Surrogate-model predictions for known or invented materials (not first-principles results)

monolayer GeSe on Fe(110) by ML-r2SCAN+rVV10 -> energy per unit area to separate the interface into unrelaxed slabs 3.3 J/m²
W (100)/1L MoS2 junction by ML-r2SCAN+rVV10 -> energy per unit area to separate the interface into unrelaxed slabs 2.8 J/m²
monolayer GeS on Cu(110) by ML-r2SCAN+rVV10 -> energy per unit area to separate the interface into unrelaxed slabs 1.7 J/m²
HfSiS/1L WSSe (Se side down) junction by ML-r2SCAN+rVV10 -> energy per unit area to separate the interface into unrelaxed slabs 0.3 J/m²
monolayer MoSi2N4 on Zn(10-10) by ML-r2SCAN+rVV10 -> energy per unit area to separate the interface into unrelaxed slabs 0.3 J/m²
Ta2Se/1L GaS junction by ML-r2SCAN+rVV10 -> energy per unit area to separate the interface into unrelaxed slabs 0.3 J/m²
ZrSiSe/1L phosphorene junction by ML-r2SCAN+rVV10 -> energy per unit area to separate the interface into unrelaxed slabs 0.3 J/m²
Cd (0001)/1L BiOBr junction by ML-r2SCAN+rVV10 -> energy per unit area to separate the interface into unrelaxed slabs 0.3 J/m²